# Machine-learning estimates for real and hypothetical materials (not first-principles results)

AlCa3B (Pm-3m), (221) surface plane by ML-r²SCAN -> work function 2.78 eV